Surrogate-model predictions

formula & case & theory & remark & result \\
\hline
4H-silicon carbide & Se-Ba pair (Se_C–Ba_Si) & estimated HSE06 & shallow levels aren't counted & E(+2/+1) - E_VBM 0.68 eV \\
m-hafnium oxide & O-Y pair (O_i–Y_Hf) & estimated HSE06 & - & E_bind (> 0 is attractive) for neutral defects 1.08 eV \\